Machine-learning estimates, not calculations

Task: estimate the surrogate HSE06 result for a single Ni interstitial as a nearest neighbour of one Fe atom in an interstitial position in diamond cubic Si [Fd-3m].
Answer: binding energy for all-neutral constituents 0.18 eV